Estimates from a network trained on simulations for materials that may not exist.

## RuB₂ (001) on Sr₂Nb₂O₇ (010)
ML-r²SCAN+rVV10 with HSE06 band edges results
remark: this method failed a lab check
barrier height ΦBn: 0.00 eV

## Ga2SeS2 (Cc), interstitial Ga, in the growth that favours it most
ML-r²SCAN+rVV10 with HSE06 band edges results
remark: further charges may be stable
midgap formation energy: 2.10 eV

## CdAs2 (Pna21), (100) surface
ML-r2SCAN results
ionization potential (IP): 4.73 eV

## Ca₃Au in contact with HfO₂
ML-r2SCAN results
remark: a learned potential made the glass
unrelaxed interfacial separation energy per unit area: 2.62 J/m2

## Be₄In₃AlB₄S₁₆ (No. 81), point defect V_{Be}
ML-HSE06 results
remark: further charges may be stable
E(0/-) - E_VBM: 1.07 eV

## BiSeBr (Pnma)
ML-r²SCAN+rVV10 results
conduction-band effective mass: 0.40 mₑ

## Sn₃ZrO₈(102̄) (No. 2)
ML-r2SCAN results
surface energy σ: 1.42 J/m2

## HfYPt(311) (No. 69)
ML-r2SCAN results
WF: 3.58 eV

## V₁₆Si₃Ni₂Mo₂Rh₄ (No. 166)
ML-r2SCAN results
ΔHf: -0.40 eV/atom

## Nd6Hf3Zr14N11 (Pm)
ML-r2SCAN results
bulk modulus: 135 GPa

## Y₂Al₃Si₄ (No. 64)
ML-r2SCAN results
electron-phonon resistivity at 300 K: 27.8 μΩ cm

## MgNi₂RuC(103) (No. 123)
ML-r2SCAN results
WF: 4.43 eV

## AlMoO₃ (No. 148)
ML-r2SCAN results
hole effective mass: 5.2 mₑ

## Sc₅VTe₅ (No. 12)
ML-rev-vdW-DF2 results
estimated energy gap: 0.00 eV

## HfSi₃ in contact with Al₂O₃
ML-r2SCAN results
remark: a learned potential made the glass; this method failed a lab check
WF_eff: 4.10 eV

## Gd₃ScO₆ (No. 36)
ML-r2SCAN results
electronic part of the relative permittivity at the r²SCAN level: 4.19